Machine-learning estimates, not calculations

monoclinic Hf1 O4 Zr1 in Pc, complex formed by a Sr-on-Hf substitution and interstitial Cr, ordered alloy
functional: ML-HSE06
pairing energy for Fermi energy at the conduction band edge (energy cost of separating the pair): -0.17 eV

alpha-quartz SiO₂, complex formed by a Ba-on-Si substitution and a N-on-O substitution
functional: estimated HSE06
pairing energy for neutral pair from neutral constituents (energy cost of separating the pair): 2.79 eV

rutile TiO₂, complex formed by interstitial Co and interstitial Co
functional: estimated HSE06
pairing energy for Fermi energy at mid-gap (energy cost of separating the pair): 0.01 eV

Ge-I, complex formed by a substitutional Au dopant and a substitutional Zr dopant
functional: surrogate HSE06
pairing energy for Au_Ge[0] + Zr_Ge[0] + h⁺ → (Au_Ge–Zr_Ge)[+] (energy cost of separating the pair): 0.6 eV

tungstenite (WS₂) in P6₃/mmc, complex formed by a Ti-on-W substitution and a missing S atom
functional: ML-predicted HSE06
remark: shallow levels aren't counted
(-/0) CTL below the CBM: 1.33 eV

rutile GeO2 in P42/mnm, B on Ge's site next to N on O's site
functional: ML-estimated HSE06
pairing energy for B_Ge[0] + N_O[4+] → (B_Ge–N_O)[4+] (energy cost of separating the pair): 3.69 eV

m-ZrO₂, complex formed by an In-on-Zr substitution and a Nb-on-Zr substitution
functional: ML-estimated HSE06
remark: shallow levels aren't counted
(2-/-) CTL above the VBM: 4.63 eV

hexagonal C1 Si1 in P6₃mc, C-vacancy-assisted migration of C-site Li, 4H, +1 charge state
functional: ML-r²SCAN
migration barrier: 3.42 eV